Estimates, from a fitted model

# ML-estimated band gap E_g [eV]; ML-estimated highest optical phonon frequency [cm⁻¹]
SmBi₀.₆Cr₀.₄S₃ is 0.8 340
Na2Al2SnS6 is 2.9 494
BaTiN2 is 1.6 796
K₄Ta₂Te₁₁ is 1.1 226
Y0.8La2.2CuSnSe7 is 1.6 253
K₂.₈₅Tl₀.₁₅B₆ClO₁₀ is 6.1 1471
Fe₄Br₃HO₄ is 2.4 1371
PrAgSSe is 1.9 254